Estimates for ideal, clean interfaces

Crystal; Functional; Remark; Work of separation [J/m²]
antifluorite Rh₂P(100)/orthorhombic PrScO₃(001) stack; ML-estimated r2SCAN+rVV10; this method failed a lab check: work of separation; 2.1
C2/c Pd5B2(100) on Fm-3m Rb2O(111); ML-estimated r2SCAN+rVV10; this method failed a lab check: work of separation; 0.67
body-centered cubic V(110)/hexagonal Tc(10-10) stack; ML-estimated r2SCAN+rVV10; -; 5.82
half-Heusler ZrCoBi(100)/tetragonal Ba₂ZrO₄(001) stack; ML-estimated r2SCAN+rVV10; -; 1.35
R-3m Bi(0001) on Pnma NiGe(101); ML-estimated r2SCAN+rVV10; -; 1.13
MgCu2-type ZrW₂(111)/hexagonal CrSb(0001) stack; ML-estimated r2SCAN+rVV10; -; 3.76
hexagonal MnSb(10-10)/pyrochlore Bi₂Ir₂O₇(110) stack; ML-estimated r2SCAN+rVV10; -; 2.04
hexagonal MoSe₂(0001)/rhombohedral AlF₃(10-11) stack; ML-estimated r2SCAN+rVV10; -; 0.19
In(101) on top of SiO₂(111) (α-cristobalite structure); ML-estimated r2SCAN+rVV10; this method failed a lab check: a work of adhesion's change between two substrates; 0.53
I4/mmm HfH2(112) on P42/mnm IrO2(110); ML-estimated r2SCAN+rVV10; -; 4.11
Pnma PtSi(100) on Fm-3m TbAs(100); ML-estimated r2SCAN+rVV10; -; 1.68
Fm-3m MgSe(100) on F-43m ZnTe(100); ML-estimated r2SCAN+rVV10; -; 0.38
Pm-3m Ti3InN(111) on Pnnm RuP2(001); ML-estimated r2SCAN+rVV10; this method failed a lab check: work of separation; 4.12
tetragonal MgH₂(110)/cubic K₂O(111) stack; ML-estimated r2SCAN+rVV10; -; 0.31
GdFeO3-type SrRuO₃(010)/orthorhombic Cs₂Se₃(010) stack; ML-estimated r2SCAN+rVV10; this method failed a lab check: work of separation; 1.03
trigonal La₂O₃(01-11)/trigonal CaMg₂As₂(0001) stack; ML-estimated r2SCAN+rVV10; -; 1.13
tetragonal FePt(101)/D8m W₅Si₃(101) stack; ML-estimated r2SCAN+rVV10; -; 4.3
orthorhombic IrGe(011)/monoclinic Nb₂O₅(100) stack; ML-estimated r2SCAN+rVV10; this method failed a lab check: work of separation; 0.8
cubic Co₂MnGa(100)/trigonal MgAl₂C₂(0001) stack; ML-estimated r2SCAN+rVV10; this method failed a lab check: work of separation; 3.1
hexagonal C(0001)/orthorhombic RuP₂(010) stack; ML-estimated r2SCAN+rVV10; this method failed a lab check: work of separation; 0.37
tetragonal TiSb₂(110)/tetragonal Hf₃Ge₂(110) stack; ML-estimated r2SCAN+rVV10; -; 2.79
Au(111) on Al-ended Ti2AlC(0001) (211 MAX structure); ML-estimated r2SCAN+rVV10; this method has passed no lab check, and failed one on pairs that react; 3.05
body-centered cubic Mo(110)/B2 NdZn(100) stack; ML-estimated r2SCAN+rVV10; -; 3.55
trigonal SrMg₂Sb₂(10-11)/rhombohedral KLaTe₂(01-12) stack; ML-estimated r2SCAN+rVV10; -; 0.36